| Compound | Symmetry | Theory | R2SCAN gap without the coupling [eV] |
|---|---|---|---|
| BaZnV2O7 | P21/c | ML-r²SCAN | 3.34 |
| orthorhombic Al2GeSb2 | Imm2, no. 44 | ML-r²SCAN | 0.69 |